Compound  Symmetry  Method  Unscreened Drude plasma energy [eV]
Bi4AuPd2  R-3m  ML-r²SCAN+rVV10  5.74